monolayer MoSSe (S side down) in contact with HfSiS by ML-r2SCAN+rVV10 → unrelaxed interfacial cleavage energy 0.30 J m-2
monolayer WSe₂ in contact with IrTe₂ by ML-r2SCAN+rVV10 → unrelaxed interfacial cleavage energy 0.32 J m-2
monolayer MoSSe (Se side down) in contact with Ga(010) by ML-r2SCAN+rVV10 → unrelaxed interfacial cleavage energy 0.38 J m-2
monolayer MoS₂ in contact with NbSe₂ by ML-r2SCAN+rVV10 → unrelaxed interfacial cleavage energy 0.30 J m-2
monolayer WSi₂N₄ in contact with Pd(110) by ML-r2SCAN+rVV10 → unrelaxed interfacial cleavage energy 0.77 J m-2
monolayer WS₂ in contact with Cu(110) by ML-r2SCAN+rVV10 → unrelaxed interfacial cleavage energy 0.97 J m-2
monolayer PdSe₂ in contact with Ag(110) by ML-r2SCAN+rVV10 → unrelaxed interfacial cleavage energy 1.00 J m-2
monolayer ZrS₃ in contact with Cu(100) by ML-r2SCAN+rVV10 → unrelaxed interfacial cleavage energy 2.07 J m-2
monolayer WSSe (Se side down) in contact with Au(111) by ML-r2SCAN+rVV10 → unrelaxed interfacial cleavage energy 0.60 J m-2
monolayer MoS₂ in contact with Ti₂CCl₂ by ML-r2SCAN+rVV10 → unrelaxed interfacial cleavage energy 0.30 J m-2
monolayer ZrS₂ in contact with Cd(0001) by ML-r2SCAN+rVV10 → unrelaxed interfacial cleavage energy 0.59 J m-2
monolayer PtSe₂ in contact with WSi₂(110) by ML-r2SCAN+rVV10 → unrelaxed interfacial cleavage energy 1.24 J m-2